# Properties predicted by machine learning for materials that may not exist

La2RhOsP2O2 [P-4m2] by ML-r²SCAN => RMS Fermi velocity 5.57 ×10⁵ m/s
Ca3La9Fe28Si2Pd16 [R3m] by ML-r²SCAN => RMS Fermi velocity 2.30 ×10⁵ m/s
trigonal AlCr9N5SnV4 [P3m1, trigonal] by ML-r²SCAN => RMS Fermi velocity 1.93 ×10⁵ m/s
tetragonal Ag3NiO14V3Zn2 [I-4, tetragonal] by ML-r²SCAN+U => RMS Fermi velocity 1.03 ×10⁵ m/s
Ag2ZnMnTe4 [I-42m] by ML-r²SCAN+rVV10 => RMS Fermi velocity 3.77 ×10⁵ m/s
rhombohedral AuS8Sc3Y3 [R-3m, rhombohedral] by ML-r²SCAN => RMS Fermi velocity 4.68 ×10⁵ m/s
orthorhombic BaGa2Sr [Amm2, orthorhombic] by ML-r²SCAN => RMS Fermi velocity 2.89 ×10⁵ m/s
orthorhombic Co5MnPd6 [Cmmm, orthorhombic] by ML-r²SCAN => RMS Fermi velocity 5.19 ×10⁵ m/s